Surrogate-model predictions

ML-HSE06 run on bulk 2H-MoS2, Lu_Mo-C_i complex finished: binding energy (positive if they attract) (Fermi level at the valence band's top) = 1.26 eV
surrogate HSE06 run on ZrO2 (P21/c), C atom at an interstitial site in the +2 charge state, monoclinic finished: migration energy = 1.37 eV
ML-estimated HSE06 run on 4H-SiC, In occupying one Si site directly beside the N-on-Si substitution (remark: shallow levels aren't counted) finished: -1/-2 level, VBM-referenced = 2.98 eV
surrogate HSE06 run on InGaZnO4 (P2/m), one Al atom in place of a host Zn atom next to Y on the Zn sublattice, an ordered alloy finished: binding energy when E_F lies at mid-gap = -0.25 eV
ML-estimated HSE06 run on rutile SnO2, Ba on Sn's site next to interstitial F finished: binding energy for Ba_Sn(0) + F_i(-1) → Ba_Sn–F_i(-1) = 1.39 eV
ML-HSE06 run on monoclinic HfO2 (P21/c), bromine in place of one oxygen atom next to a V_O vacancy finished: energy gain upon Br_O(+1) + v_O(+1) → Br_O–v_O(+2) = 0.48 eV
ML-estimated HSE06 run on wurtzite GaN, O on N's site next to Ti on Ga's site (remark: shallow levels aren't counted) finished: thermodynamic +2/+1 level above the valence band = 2.03 eV
ML-predicted HSE06 run on Hf0.5Zr0.5O2 in hafnia's polar orthorhombic form, with Hf and Zr in alternate (001) planes, Al-on-Hf substitution as a nearest neighbour of one Fe atom in an interstitial position finished: binding energy for E_F pinned at the host's own trapped hole's level = 0.97 eV
ML-estimated HSE06 run on diamond, C vacancy paired with B at a site normally held by C at nearest-neighbour distance finished: energy gain upon B_C(-1) + v_C(-1) → B_C–v_C(-2) = 1.28 eV
ML-HSE06 run on SiGe, ordered as zinc blende (the real alloy is random), interstitially diffusing Fe in the +2 charge state finished: migration barrier = 0.81 eV
surrogate HSE06 run on β-Si3N4, B substituting for Si with Cr at an interstitial site as its nearest neighbour finished: pair binding energy (B_Si(-1) + Cr_i(+2) → B_Si–Cr_i(+1)) = 2.45 eV
ML-estimated HSE06 run on theta-Al2O3, nearest-neighbor pair of a Co interstitial and substitutional Cd on the Al sublattice finished: binding energy for Cd_Al(-1) + Co_i(+1) → Cd_Al–Co_i(0) = 0.82 eV
estimated HSE06 run on wurtzite AlN, nearest-neighbor pair of P on the Al site and a Lu_Al substitution (remark: shallow levels aren't counted) finished: +2/0 ionization level above the VBM = 3.75 eV
ML-estimated HSE06 run on diamond-cubic Ge (Fd-3m), nearest-neighbour pair of one Ni atom in an interstitial position and the P_Ge substitutional defect finished: neutral binding energy = 0.02 eV
surrogate HSE06 run on diamond cubic Si, Mn_i defect and Fe at an interstitial site side by side (remark: shallow levels aren't counted) finished: +1/0 ionization level above the VBM = 1.02 eV
estimated HSE06 run on zinc-blende GaP, Re_Ga-Te_P complex (remark: shallow levels aren't counted) finished: thermodynamic +2/+1 level above the valence band = 0.44 eV
surrogate HSE06 run on zinc-blende ZnSe, Ge_Zn substitutional defect next to one Be atom in place of a host Zn atom finished: defect-pair binding energy for Be_Zn(0) + Ge_Zn(+2) → Be_Zn–Ge_Zn(+2) = 0.11 eV
surrogate HSE06 run on cubic BN, Al replacing a B atom next to Cu at a B site finished: binding energy (positive if they attract) (Al_B(0) + Cu_B(+1) → Al_B–Cu_B(+1)) = 0.11 eV
ML-predicted HSE06 run on zinc-blende GaSb, substitutional Te on the Sb site and an extra Cu atom between lattice sites side by side finished: neutral complex dissociation energy = 0.05 eV
surrogate HSE06 run on wurtzite ZnO (P63mc), substitutional arsenic on the oxygen sublattice next to a copper atom occupying a zinc site (remark: shallow levels aren't counted) finished: transition level above valence band (0/-1) = 1.81 eV
ML-predicted r2SCAN run on quartz-type GeO2, O-site C with an adjacent O vacancy carrying total charge +2 finished: hopping barrier for long-range diffusion = 2.86 eV
ML-estimated HSE06 run on Si2N2O (Cmc21), one Cu atom in an interstitial position and As on the Si sublattice side by side finished: equilibrium binding energy at mid-gap = 0.81 eV
ML-HSE06 run on CuAu-I ordered InGaAs2, Sc on the In sublattice adjacent to one Hf atom in place of a host In atom, an ordered alloy finished: binding energy with the Fermi level at the conduction band's bottom = 0 eV
estimated HSE06 run on 2H-WSe2, vacancy of W next to interstitial K (remark: shallow levels aren't counted) finished: +1/0 thermodynamic level (from VBM) = 0.09 eV